Estimates, from a fitted model

For each compound: ML-estimated lattice constant [Å]; ML-estimated thermal conductivity [W m⁻¹ K⁻¹]; ML-estimated Debye temperature [K]; ML-estimated formation enthalpy [eV atom⁻¹]; ML-estimated bulk modulus [gigapascals]
apatite-type Ba5As3O12F: 9.85 1.7 323 -2.74 69
Cr7.9Pd5.1 [R-3m]: 3.511 18 360 -0.06 160
Cr0.26W0.74 [Im-3m]: 3.477 90 401 0.04 280
Au13Sc [Fm-3c]: 8.27 61 166 -0.16 150
CrMn0.9Fe0.1CoO4 [Fd-3m]: 8.32 5.5 518 -2.01 180
RuNdSi3 [I4mm]: 4.186 21 399 -0.72 120
Ti0.876Fe1.914Zr0.147Mo0.063 [P63/mmc]: 5.373 11 461 -0.27 180
Sm2Al4Ge2Ru [I4/mmm]: 4.212 16 337 -0.72 90
Pt2Fe10Sc [I4/mmm]: 8.00 17 354 -0.18 160
K3As5O14 [P31m]: 9.39 3.2 400 -1.68 64
CoFeBa2N2 [P42/mnm]: 5.056 2.5 267 -0.62 67
KCdAs [P4/nmm]: 4.544 2.3 222 -0.51 31
PRuSn [P-62m]: 6.40 10 339 -0.44 140
Al4OsY2Ge2 [I4/mmm]: 4.178 17 348 -0.72 100
RuScGd4 [F-43m]: 11.32 1.4 193 -0.25 56
K0.93Li0.07TaO3 [Pm-3m]: 4.010 10 506 -2.94 190
Ca2HC3W [P4/mbm]: 7.76 4.5 362 -0.23 90
Fe2AlTa [Fm-3m]: 5.949 19 520 -0.37 210
LiGe2Fe [Fm-3m]: 6.34 7.8 369 -0.22 90
Br2Fe5Si [I4/mcm]: 5.755 5.0 269 -0.34 54
Ru2LaSe2 [I4/mmm]: 4.275 7.3 257 -0.93 100
CoGe1.97As1.03 [Im-3]: 5.840 14 372 -0.19 120
CdW3Cl7 [Pn-3]: 11.59 1.3 144 -0.96 21
Mn1.86Ni0.696Ir0.174Pd0.27P [I-4]: 8.71 4.1 367 -0.53 130